Predictions of a model fitted to DFT for possibly hypothetical materials

1. Ba3Ti2NbBi3Pd9 [R-3m]: ML-r²SCAN+rVV10 imaginary dielectric function ε2 (interband only) at 0.5 eV 44.7
2. PdZn6 [Fm-3m, no. 225]: ML-r²SCAN imaginary dielectric function ε2 (interband only) at 0.5 eV 57
3. Pd3Ir3Au2 [Pmmm, no. 47]: ML-r²SCAN imaginary dielectric function ε2 (interband only) at 0.5 eV 179
4. AgSc2 [P-3m1, no. 164]: ML-r²SCAN imaginary dielectric function ε2 (interband only) at 0.5 eV 48
5. La2Ni4SnGe3 [P-4m2, no. 115]: ML-r²SCAN imaginary dielectric function ε2 (interband only) at 0.5 eV 60
6. Y3GeO2 [Immm, no. 71]: ML-r²SCAN imaginary dielectric function ε2 (interband only) at 0.5 eV 19.2
7. Sr2PtCuSb2 [P-6m2, no. 187]: ML-r²SCAN+rVV10 imaginary dielectric function ε2 (interband only) at 0.5 eV 12.3
8. HfPd6Ga5 [Immm, no. 71]: ML-r²SCAN imaginary dielectric function ε2 (interband only) at 0.5 eV 74
9. GaAu4Bi [C2/m]: ML-r²SCAN imaginary dielectric function ε2 (interband only) at 0.5 eV 98
10. ZnSn4 [Ccce]: ML-r²SCAN imaginary dielectric function ε2 (interband only) at 0.5 eV 174
11. TaTi2Al11V2 [P21/c, no. 14]: ML-r²SCAN imaginary dielectric function ε2 (interband only) at 0.5 eV 54
12. V3Ce [Cmcm]: ML-r²SCAN imaginary dielectric function ε2 (interband only) at 0.5 eV 96
13. LaSn3Ga2 [P6/mmm]: ML-r²SCAN imaginary dielectric function ε2 (interband only) at 0.5 eV 114
14. Y3Hf3Nb2Pt [Cmcm, no. 63]: ML-r²SCAN imaginary dielectric function ε2 (interband only) at 0.5 eV 84
15. Ru6Ag [I4/mmm]: ML-r²SCAN imaginary dielectric function ε2 (interband only) at 0.5 eV 137
16. La9Y6Al14Ag5Sn21 [P-6m2, no. 187]: ML-r²SCAN imaginary dielectric function ε2 (interband only) at 0.5 eV 42.5
17. Sc3MnZn3CuGe2 [P-62m, no. 189]: ML-r²SCAN imaginary dielectric function ε2 (interband only) at 0.5 eV 40.5
18. Ca4Ge4Pd8PtAu [R3m, no. 160]: ML-r²SCAN imaginary dielectric function ε2 (interband only) at 0.5 eV 82
19. In4C2I3 [Pnma, no. 62]: ML-r²SCAN imaginary dielectric function ε2 (interband only) at 0.5 eV 4.6
20. Ca3MgAl8 [R3m, no. 160]: ML-r²SCAN imaginary dielectric function ε2 (interband only) at 0.5 eV 101
21. SrIrO3 [R-3c, no. 167]: ML-r²SCAN imaginary dielectric function ε2 (interband only) at 0.5 eV 12.3
22. PdRh5Ga6 [P2/m, no. 10]: ML-r²SCAN imaginary dielectric function ε2 (interband only) at 0.5 eV 39.9
23. ScIr2Ga9 [P6/mmm, no. 191]: ML-r²SCAN imaginary dielectric function ε2 (interband only) at 0.5 eV 26.6
24. Ba2Pd6InSb [C2/m, no. 12]: ML-r²SCAN imaginary dielectric function ε2 (interband only) at 0.5 eV 43.2